These calculated values have been blurred a little, so none is exact

[approximate HSE] wurtzite AlN (P63mc), Ge on Al's site next to a vacancy of Al (remark: v_Al can rearrange into a lower defect): E_b for (Ge_Al–V_Al)⁰ from Ge_Al¹⁺ + V_Al¹⁻ (energy cost of separating the pair) = 0.22 eV
[approximate HSE] C (Fd-3m), Mg on C's site next to N on C's site: (1-/0) CTL below the CBM = 3.7 eV